| formula | symmetry | theory | electron work function [eV] |
|---|---|---|---|
| Mg6Sc12Ag21Ge18Mo2(30-1) slab | C2 | ML-r²SCAN | 4.16 |